In place of calculations or measurements, all entries below give a machine-learned model's estimate of what the named method would yield. Some random noise has been added.

Next is C on N's site next to interstitial Al in beta-Si3N4 (P63/m), where ML-predicted HSE06 hybrid DFT puts the association energy (neutral pair from neutral constituents, positive = bound) at about 4.9 eV.
What does ML-predicted HSE06 hybrid DFT give for the binding energy of the complex (energy cost of separating the pair) for neutral pair from neutral constituents of a complex of a vanadium substitutional on Mg and a N substitutional on O in magnesia (Fm-3m)? about 4.9 eV.
With the ML-predicted HSE06 hybrid DFT functional, the binding energy of the complex (isolated defects minus complex) for neutral defects for the Se_O-Se_O associate in zircon (ZrSiO₄) works out to about -0.33 eV.
The table lists the ML-predicted HSE06 hybrid DFT binding energy (positive if they attract) (between neutral defects) for La on In's site next to interstitial Zn in CuAu-I ordered InGaAs2 (P-4m2, an ordered alloy) as 0.34 eV.
The predicted association energy for neutral pair from neutral constituents (positive if bound) for a defect pair of Zn incorporated on the Al sublattice and the Sc interstitial in B3 aluminum arsenide, using ML-predicted HSE06 hybrid DFT, is 2.4 eV.
Evaluating the binding energy (positive if they attract) (between neutral defects) for Mg on In's site next to interstitial Au in bixbyite In2O3 (Ia-3) with ML-predicted HSE06 hybrid DFT gives about 1.8 eV.
Within ML-predicted HSE06 hybrid DFT, the binding energy (neutral defects, energy cost of separating the pair) for the copper-bromine pair (Cu<sub>Si</sub>–Br<sub>C</sub>) in 3C-carborundum comes to about 4.7 eV.
We report the ML-predicted HSE06 hybrid DFT binding energy (positive if they attract) (between neutral defects) for C on O's site next to interstitial Hf in rutile GeO2 (P42/mnm) as about 4.2 eV.
Applied to a pair made of Mg incorporated on the Ge sublattice and a vacancy on the O sublattice in α-quartz GeO2 (P3_121), ML-predicted HSE06 hybrid DFT gives the binding energy for neutral pair from neutral constituents (> 0 is attractive) as 4.9 eV.
Within the ML-predicted HSE06 hybrid DFT approximation, the binding energy (positive if they attract) (between neutral defects) for the (Se_O–Pd_Be) defect complex in bromellite (beryllia) takes the value 1.3 eV.
This section concerns a defect pair of Al in an interstitial position and a substitutional Re impurity at the Si site (Al_i–Re_Si) in 3C-silicon carbide (F-43m), whose binding energy Eb (positive if bound) for neutral pair from neutral constituents in ML-predicted HSE06 hybrid DFT is 2.1 eV.
Within ML-predicted HSE06 hybrid DFT, the pair binding energy (neutral charge states, negative if unbound) for a defect pair in 1L-WSe₂ with substitutional Mn on the W site next to substitutional Sb on the Se site comes to 1.22 eV.
In the ML-predicted HSE06 hybrid DFT description of Mn on Sn's site next to interstitial W in rutile SnO2 (P42/mnm), the E_bind (neutral defects, energy released on pairing) is 4.5 eV.
We report the ML-predicted HSE06 hybrid DFT binding energy (positive if they attract) (between neutral defects) for Mo on the Ti site next to a Ru interstitial defect in rutile (TiO2) as 2.0 eV.
The ML-predicted HSE06 hybrid DFT binding energy for neutral pair from neutral constituents (isolated defects minus complex) for C on the O site next to In on the Ge site (C_O–In_Ge) in α-quartz germanium dioxide is 2.36 eV.
